Rough figures, taken from calculations and perturbed at random.

With exchange and correlation described by approximate r²SCAN+rVV10, the ideal work of separation for I4/mmm Pt2Si(100) on Pm-3m ScPd3(100) is 3.6 J/m².
In the approximate DFT-HSE06 description of the vacancy-Cl pair (VO–ClO) in red copper oxide (Pn-3m, cubic), the (0/−1) defect level below the bottom of the conduction band is about 0.24 eV.
Entry for migration of the C interstitial in gallium monophosphide (F-43m, cubic, zinc-blende, charge state 0): approximate DFT-HSE06 3D migration barrier = about 0.77 eV.
The approximate r²SCAN+rVV10 with HSE06 band edges number for the Schottky barrier height for holes of cubic HoTe(100) on orthorhombic InPO<sub>4</sub>(112) (remark: this method failed a lab check: a barrier's change between two metals on one substrate; 4f levels left out) is 3.44 eV.
In this work, the conduction-band offset (film minus the substrate) for the orthorhombic Sb<sub>2</sub>S<sub>3</sub>(100)/tetragonal BaMoO<sub>4</sub>(001) heterointerface at the approximate r²SCAN+rVV10 with HSE06 band edges level is about -1.63 eV.
Checked the approximate DFT-r2SCAN metastable (0/−1) defect level above the top of the valence band for the vacancy-W pair (VO–WHf) in hafnium zirconate (Pc, monoclinic, alloy in an ordered configuration) and got 3.60 eV.
For the ΔG<sub>seg</sub> at grain boundaries of the Sn impurity in Ta at T = 400 K, approximate DFT-r2SCAN yields about -0.6 eV.
The metastable (0/−1) defect level below the bottom of the conduction band that approximate DFT-HSE06 assigns to interstitial H (H<sub>i</sub>) in α-beryllium monoxide is 4.9 eV.
With approximate r²SCAN+rVV10, the unrelaxed work of adhesion for monolayer SnSe2 on HfN(100) (remark: the sheet didn't stay whole) is about 2.41 J/m².
At the approximate DFT-r2SCAN level, the E<sub>rel</sub> (lowest found at r = 2.52 Å, q = +1, zero at the nearest pair) for the O-B pair (OC–BC) in cubic diamond (carbon) is about 1.44 eV.
If you need the metastable (0/−1) defect level above the top of the valence band for interstitial H in monoclinic HfO2 (P21/c), approximate DFT-r2SCAN gives 1.6 eV.
Our approximate PBE0 estimate of the (0/−1) defect level above the top of the valence band for the Ta-La pair (TaZr–LaZr) in monoclinic zirconium(IV) oxide is 5.40 eV.
Within approximate DFT-HSE06, the binding energy of the complex (Al<sub>Hf</sub><sup>×</sup> + H<sub>i</sub><sup>•</sup> -> (Al<sub>Hf</sub>–H<sub>i</sub>)<sup>•</sup>, energy released on pairing) for the H-Al pair (H<sub>i</sub>–Al<sub>Hf</sub>) in o-hafnium(IV) oxide (Pca2<sub>1</sub>, orthorhombic) comes to about 0.32 eV.
Our approximate r²SCAN+rVV10 with HSE06 band edges estimate of the valence-band offset (bottom layer minus the top layer) for 1L-SiH/1L-ZrS<sub>3</sub> (remark: this method failed a lab check: barrier for holes) is about -1.1 eV.
In the approximate HSE06 with spin–orbit coupling description of the Ga<sub>0.5</sub>Al<sub>0.5</sub>As–In<sub>0.125</sub>Al<sub>0.875</sub>As<sub>0.625</sub>P<sub>0.375</sub> heterointerface, (110) orientation, at the in-plane lattice constant of GaAs, the conduction-band offset (second layer minus the first layer) is about -0.3 eV.
Approximate DFT-HSE06 predicts the metastable (−3/−4) defect level below the bottom of the conduction band for B on Si's site next to P on Si's site in Si2N2O (Cmc21) (remark: some electrons of B_Si–P_Si(-4) may be the host's own; B_Si–P_Si(-4) may not be converged; the host may rearrange around B_Si–P_Si(-4)) to be 0.27 eV.
For 1L-SnS/1L-Sb<sub>2</sub>Te<sub>3</sub> (remark: this method failed a lab check: barrier for holes), the valence-band offset (bottom layer minus the top layer) expected from approximate r²SCAN+rVV10 with HSE06 band edges is about 0.03 eV.
Entry for As migration by the interstitial mechanism in La2O3 (P-3m1, hexagonal, charge +3) (remark: The lowest form's or the saddle's largest moves, in the smaller cell and then in HSE06, add up to over 0.8 Å, so HSE06's value is less sure): approximate DFT-HSE06 migration energy in the (0 0 1) plane = about 1.5 eV.
